Machine-learning estimates for real and hypothetical materials.

In₂GeTe in I4̄2d, #122; ML-r2SCAN+rVV10; vibrational free energy F_vib at T = 200 K -14 meV atom⁻¹
Pt₂Ru₃ZnBeSr₂ in Immm, #71; ML-r2SCAN; hyperbolic spectral bandwidth Δ(ħω) 0.00 eV
Cr₅La₁₂C₁₅ in P6̄2m, #189; ML-r2SCAN; density of states at the Fermi energy 0.27 per eV per atom
SnMg₆O₈ in Fm3̄m, #225, at 300 K; ML-r2SCAN; heat-capacity-weighted anharmonic linewidth-to-frequency ratio in percent 1.5
VNaN₂ in I4̄2d, #122; ML-r2SCAN+rVV10; elastic modulus 109 GPa
Be₂UEuBaAs₄ in P4mm, #99; ML-r2SCAN; density ρ 6.7 g cm⁻³
Sn₂CrWY₂C in Cm, #8; ML-r2SCAN; μ_0M_s 0.01 T
Pd₄CoSc₅ in P4/mmm, #123; ML-r2SCAN; absorption cross section per unit volume of a small sphere in water from 700 to 1350 nm 7.5 μm²/μm³
GaSr₃K₃As₄ in P6₃mc, #186; ML-r2SCAN; predicted smallest valence-to-conduction band separation at the same k-point 0.9 eV
Be3Zn2Hg3S8 in R3c, Be vacancy, in the growth that favours it most; ML-r2SCAN with HSE06 band edges (remark: further charges may be stable); formation energy (charge +2, Fermi level at VBM) 0.6 eV
potassium triniobate in R3̄m, #166; ML-HSE06; predicted smallest valence-to-conduction band separation at the same k-point 4.3 eV
Rh6(ScO3)5F3 in P63/m; ML-r2SCAN shifted to the HSE06 gap; lowest photon energy with direct absorption coefficient α_dir ≥ 10 μm⁻¹ 3.2 eV
disodium metasilicate in Fddd, #70; ML-r2SCAN; r²SCAN bandgap excluding SOC 4.8 eV
Ni₁₂Rh₃Ga in P4/mmm, #123; ML-r2SCAN; density of states at the Fermi energy including spin-orbit interaction 1.0 per eV per atom
SrMgO₂ in P3m1, #156; ML-r2SCAN; αe 6.1 Å³ per formula unit
Y₃Ba₅Ge₆Se₂N₂ in Cm, #8; ML-r2SCAN+rVV10; ωp,max 2.5 eV
PtSeS in C2/m; ML-r2SCAN and r2SCAN+rVV10; αe 13 Å³ per formula unit
Cs4PbSnAs2 in I-4; ML-r2SCAN+rVV10; atomization energy per atom 2.5 eV per atom
CaLaAuGa in P4mm; ML-r2SCAN; DOS at EF 0.59 per eV per atom
AgMgAsO₄ in Cmcm, #63, Ge_O center; ML-r2SCAN with HSE06 band edges (remark: further charges may be stable); trap depth Ec − Et (0/-1) 0.7 eV
Ca₃B₂N₄ in P2₁2₁2₁, #19; ML-r2SCAN; normal-incidence reflectance below the band gap 0.11
C₄H₁₀N₄Ag₂S₇ in P1̄, #2; ML-r2SCAN+rVV10 shifted to the HSE06 gap; refractive index extrapolated to infinite wavelength 2.2
tetragonal Sn(100) grown on tetragonal SnO₂(101); ML-r2SCAN+rVV10; interfacial dipole -1.6 eV
PdRu₂Hf₃ in P4/mmm, #123; ML-r2SCAN; energy of the lowest non-ferromagnetic order relative to the ferromagnetic state -1 meV per magnetic atom
Ag₂SrSiTe₃S in P1, #1; ML-r2SCAN+rVV10; transverse contraction ratio 0.33
C₁₄H₁₄FeN₁₀ in P2₁/c, #14; ML-r2SCAN+rVV10; ΔE to next CB (same spin) 0.0 eV
CdInPSe in R3m, Po on P's site; ML-r2SCAN+rVV10 with HSE06 band edges (remark: further charges may be stable); trap depth Ec − Et (+1/0) 0.1 eV
Y₄PTe₃ in I4/mmm, #139; ML-r2SCAN+rVV10; imaginary permittivity ε″ at 633 nm 3
In₂Se₂Te in I4mm, #107; ML-r2SCAN+rVV10; elastic stiffness constant C13 9 GPa
Ba(110)/ZrSi(210) stack; ML-r2SCAN+rVV10; separation between the metal and substrate slabs 2.5 angstrom
SbTe₇P in P1, #1; ML-r2SCAN+rVV10; energy separation ΔE to the next valence band 0.20 eV
PtPd₂Sc₄ in R3̄m, #166; ML-r2SCAN; ωp,max 3.5 eV